1. Ca3Sr3PdO8 (R-3m): ML-HSE predicted electronic band gap 3.02 eV
2. Ba5Ti2W2O15 (P-3m1): ML-HSE predicted electronic band gap 3.82 eV
3. H11C9SeN3O3 (Cc): ML-HSE predicted electronic band gap 3.33 eV
4. GdB3O6 (R-3c): ML-G0W0 with spin-orbit coupling predicted electronic band gap 8.50 eV
5. Ba3SrAl2Se8 (P2_1/c): ML-HSE predicted electronic band gap 2.41 eV
6. SrZr2Sn2N2O6 (I4/mmm): ML-HSE predicted electronic band gap 2.38 eV
7. S15H15F3O (P2_1): ML-HSE predicted electronic band gap 3.87 eV
8. ZnGa14GeN16 (P-42m): ML-HSE predicted electronic band gap 2.88 eV